Values estimated by a neural network for known or invented materials.

With ML-r2SCAN+rVV10 with HSE06 band edges, we obtain for 1L-antimonene/ZrN (100) (remark: this method failed a lab check) an n-type Schottky barrier height of 0.52 eV.
With ML-r2SCAN+rVV10 with HSE06 band edges, we obtain for 1L-MoSSe (Se side down)/Au (111) (remark: this method failed a lab check) an n-type Schottky barrier height of 0.92 eV.